Estimated by a model fitted to DFT

h-BN (P63/mmc), substitutional tungsten on the boron sublattice beside a copper atom occupying a boron site by ML-HSE06 -> stabilization energy of the pair in Cu_B(-2) + W_B(+1) → Cu_B–W_B(-1) 2.41 eV
monoclinic ZrO2, C_O-O_i pair by estimated HSE06 -> binding energy (Fermi level at mid-gap) 4.16 eV
4H-SiC, B on Si's site next to H on Si's site by ML-estimated HSE06 -> binding energy of the neutral pair 1.04 eV
beta-Si3N4 (P63/m), Be_Si substitutional defect in the first coordination shell of an interstitial Be atom by estimated HSE06 -> binding energy associated with Be_Si(-2) + Be_i(+2) → Be_Si–Be_i(0) 4.07 eV
diamond-cubic Ge (Fd-3m), interstitial Ni atom next to an extra Ni atom between lattice sites by surrogate HSE06 -> binding energy (positive if they attract) (Ni_i(0) + Ni_i(0) → Ni_i–Ni_i(0)) 0.15 eV
silicon, extra Fe atom between lattice sites as a nearest neighbour of the Ni interstitial by ML-estimated HSE06 -> binding energy (positive if they attract) (Fermi level at the conduction band's bottom) 0.18 eV
wurtzite AlN, single Ta atom replacing Al and the Li_Al substitutional defect on neighbouring sites by estimated HSE06 -> energy lowering upon pairing, Li_Al(-2) + Ta_Al(0) → Li_Al–Ta_Al(-2) 0.33 eV
cubic GaAs, Ba on Ga's site next to interstitial F by ML-estimated HSE06 -> energy lowering upon pairing, Ba_Ga(-1) + F_i(-1) → Ba_Ga–F_i(-2) 0.25 eV
C (Fd-3m), H_i defect as a nearest neighbour of the Na interstitial by estimated HSE06 -> neutral complex dissociation energy 3.52 eV
zinc-blende GaSb (F-43m), one Se atom in place of a host Sb atom next to a vacant Ga site by ML-predicted HSE06 -> neutral-state association energy 1.5 eV
monoclinic HfO2, complex of the P_O substitutional defect and substitutional La on the Hf site at nearest-neighbour separation by ML-predicted HSE06 -> complex binding energy with E_F at the conduction band's bottom -0.11 eV
bulk 2H-WSe2, Mg at a site normally held by W directly beside Mn substituting for W by ML-estimated HSE06 -> association energy for Mg_W(-1) + Mn_W(0) → Mg_W–Mn_W(-1) 0.95 eV
bixbyite In2O3, Li substituting for In paired with Na at an In site by ML-predicted HSE06 -> binding energy evaluated at the conduction band's bottom -1.43 eV
rock-salt MgO, extra, interstitial Li atom beside As on the O site by ML-HSE06 -> binding energy (positive if they attract) (As_O(+2) + Li_i(+1) → As_O–Li_i(+3)) -0.43 eV
hexagonal GaN, F on the N sublattice with the Sn_Ga substitutional defect as its nearest neighbour by ML-estimated HSE06 -> binding energy of the +1 complex 1.11 eV
zinc-blende GaP, nearest-neighbor pair of scandium substituting for gallium and indium substituting for gallium by ML-HSE06 -> energy released by the reaction In_Ga(0) + Sc_Ga(0) → In_Ga–Sc_Ga(0) 0.01 eV
orthorhombic Si2N2O, substitutional Re on the Si site and the F-on-O substitution side by side by ML-predicted HSE06 -> pair binding energy at total charge +3 -1.12 eV
alpha-quartz SiO2 (P3221), nearest-neighbor pair of B on the Si site and As at a Si site by ML-predicted HSE06 -> energy released by the reaction As_Si(+1) + B_Si(-1) → As_Si–B_Si(0) 1.44 eV
α-SnO, Mg replacing a Sn atom paired with a Si_O substitution by ML-predicted HSE06 -> charge-neutral pair binding energy 1.8 eV
cuprite (Cu2O), substitutional Mg on the Cu site and the Zr-on-Cu substitution side by side by surrogate HSE06 -> energy lowering upon pairing, Mg_Cu(0) + Zr_Cu(+1) → Mg_Cu–Zr_Cu(+1) 0.35 eV
cubic Y2O3 (Ia-3), fluorine replacing an oxygen atom next to a Na_i interstitial by surrogate HSE06 -> binding energy (attraction positive) for F_O(-1) + Na_i(0) → F_O–Na_i(-1) 0.4 eV
α-Al2O3, complex of Ti in place of one Al atom and W on the Al site by ML-estimated HSE06 -> neutral binding energy 0.52 eV
zincite (ZnO), Be on Zn's site next to interstitial Co by ML-estimated HSE06 -> E_B (neutral) 0.37 eV
zircon (ZrSiO4), O vacancy paired with Lu on the Zr sublattice at nearest-neighbour distance by ML-estimated HSE06 -> binding energy, neutral complex from neutral partners 3.32 eV